The numbers that follow are not calculations or measurements: all are machine-learned estimates of what the specified method would give. Some random noise has been added.

Method: ML-predicted HSE06; property: neutral-pair binding energy (positive when the pair is more stable than its separate neutral parts); structure: zinc-blende GaAs with a single O interstitial sitting right next to the Pt_Ga substitutional defect; value: 0.5 eV.
When substitutional Ta on the Ca site paired with one N atom in an interstitial position at nearest-neighbour distance in fluorite CaF2 is treated with ML-predicted HSE06, the pair stabilization energy (energy saved by combining two neutral defects into a neutral complex) is 7.53 eV.
The predicted segregation energy (final minus initial energy as the dopant leaves the semiconductor interior for the best interface site) for the Mo/Si(001) interface with the Al_Si substitutional defect (remark: an idealized interface), using ML-predicted r2SCAN, is -1.11 eV.
Applied to the first-neighbour pair formed by an extra Cr atom between lattice sites and Cu substituting for Ge in SiGe (F-43m), ML-predicted HSE06 gives the pairing energy (isolated neutral defects minus neutral pair, positive if bound) as 1.96 eV.
The predicted best-site segregation energy (interface minus semiconductor interior) for substitutional Zn at the interface of Si(001) with an overlayer of TiPdGe (remark: an idealized interface), using ML-predicted r2SCAN, is about -1.5 eV.
For the interface between Al3Sc(111) and TiSi(001) (FeB structure) containing H at an areal density of 13.5 nm^-2 (remark: this method has passed no lab check, and failed one on pairs that react), ML-predicted r2SCAN+rVV10 gives the work of separation (relaxed, with the impurity staying on whichever surface gives the lower energy) as 1.55 J/m2.
For a pair of adjacent defects in HfZrO4 comprising La substituting for Hf and substitutional F on the O site (remark: all defects neutral), we find the ML-predicted HSE06 defect-pair binding energy to be 5.1 eV.
System: ZrSiO4 (I41/amd) containing Mn at an interstitial site and a single Cr atom replacing Si as nearest neighbours (remark: all defects neutral); functional: ML-predicted HSE06; pairwise binding energy: 4.61 eV.
ML-predicted HSE06 | one Sc atom in an interstitial position attached to the dopant-decorated vacancy Ga2V in Si | interstitial trapping energy (energy before capture minus energy after, neutral charge states throughout) | about 2.46 eV
The ML-predicted HSE06 functional places the defect-defect binding energy for the 1NN complex of interstitial S with the As-on-O substitution in hafnon, HfSiO4 (remark: all defects neutral) at 2.7 eV.
What does ML-predicted r2SCAN give for the segregation energy of the IrSi (MnP type)/SiGe(110) heterointerface hosting the Ga-on-Si substitution (remark: an idealized interface)? -0.1 eV.
For the stepwise interstitial binding energy for an interstitial Cl atom attached to the dopant-decorated vacancy Mg4V in Ge (Fd-3m) (remark: all defects neutral), the ML-predicted HSE06 value is 5.57 eV.
Going by ML-predicted r2SCAN, the interface segregation energy (referenced to the dopant inside the semiconductor, negative if the best interface site attracts it) for Te at a site normally held by Si at the interface that Si(111) forms with Cr (remark: an idealized interface) should be -1.64 eV.
If you need the relaxed interfacial work of separation for a layer of TiN(001) on a substrate of Ti-ended 312 MAX-type Ti3SiC2(0001) with 2.1e14 atoms/cm² of C sandwiched between them (remark: this method has passed no lab check, and failed one on pairs that react), ML-predicted r2SCAN+rVV10 gives about 2.48 J/m².
Q: What is the ML-predicted r2SCAN relaxed work of separation (cost per unit area of detaching the film, with the impurity on the more favourable face) for an overlayer of Pd(111) on monoclinic tungsten trioxide-type WO3(010) with Cl at 0.59 monolayer coverage at the buried interface (remark: not checked against measurements)? A: 0.1 J/m2.
